Surrogate-model predictions

Within ML-predicted HSE06, a Sn atom occupying an Al site beside Li on the Al site in alpha-Al2O3 (remark: shallow levels aren't counted) is found to have a thermodynamic -1/-3 level above the valence band of 6.71 eV. Nb on the Cd sublattice with a single C atom replacing Te as its nearest neighbour in cubic CdTe was studied in ML-predicted HSE06 (remark: shallow levels aren't counted), where its +1/-1 ionization level above the VBM equals 0.26 eV. Li substituting for Si with Al substituting for Si as its nearest neighbour in α-quartz SiO2 (P3221) was studied in surrogate HSE06 (remark: shallow levels aren't counted), where its transition level for 0/-1 relative to the VBM equals 2.34 eV. Within ML-HSE06, a Sc_C substitution beside As substituting for C in 4H-SiC (P63mc) (remark: shallow levels aren't counted) is found to have a transition level above valence band (+2/+1) of 0.95 eV. Sr at a site normally held by Hf in the first coordination shell of the Cd-on-Zr substitution in HfZrO4 (Pc) (an ordered alloy) was studied in ML-estimated HSE06 (remark: shallow levels aren't counted), where its (+2/+1) level measured from the valence band maximum equals 0.45 eV. Within ML-predicted HSE06, the first-neighbour pair formed by the Y-on-Ga substitution and the P-on-Ga substitution in β-Ga2O3 (C2/m) (remark: shallow levels aren't counted) is found to have a ε(+2/0) above the valence band maximum of 3.63 eV. A single Sn atom replacing Mg as a nearest neighbour of the Zn_Mg substitutional defect in rock-salt MgO was studied in estimated HSE06 (remark: shallow levels aren't counted), where its 0/-1 ionization level above the VBM equals 6.18 eV. Within estimated HSE06, substitutional Mg on the Hf sublattice next to a Mn_Hf substitution in monoclinic HfO2 (P21/c) (remark: shallow levels aren't counted) is found to have a transition level above valence band (-3/-4) of 3.43 eV. A nearest-neighbor pair of a Na interstitial and a Nb atom occupying an Y site in bixbyite Y2O3 was studied in ML-estimated HSE06 (remark: shallow levels aren't counted), where its +1/0 charge-state transition energy above the VBM equals 5.31 eV. A complex of Na in place of one In atom and Si on the Ga site in crystalline InGaZnO4, with Ga and Zn ordered in rows was studied in ML-HSE06 (remark: shallow levels aren't counted), where its +1/0 thermodynamic level (from VBM) equals 0.31 eV. Within ML-predicted HSE06, substitutional silicon on the nitrogen sublattice beside beryllium at an aluminum site in wurtzite AlN (remark: shallow levels aren't counted) is found to have a transition level above valence band (+2/+1) of 1.82 eV. The As_Al-Na_i pair in zinc-blende AlAs was studied in ML-estimated HSE06 (remark: shallow levels aren't counted), where its transition level for +1/-1 relative to the VBM equals 2 eV. Within surrogate HSE06, the Ta_La-V_La pair in hexagonal La2O3 (P-3m1) (remark: shallow levels aren't counted) is found to have a -2/-3 level relative to the VBM of 4.8 eV. Ta on the Ga sublattice immediately neighbouring one B atom in place of a host Ga atom in wurtzite GaN was studied in ML-estimated HSE06 (remark: shallow levels aren't counted), where its +2/+1 ionization level above the VBM equals 2.51 eV. Within ML-HSE06, the Cd_In-Cr_i pair in cubic InP (F-43m) (remark: shallow levels aren't counted) is found to have a thermodynamic +1/0 level above the valence band of 0.8 eV. Within ML-predicted HSE06, the C_N-Sn_Si complex in β-Si3N4 (P63/m) (remark: shallow levels aren't counted) is found to have a E(+1/0) − E_VBM of 1.29 eV.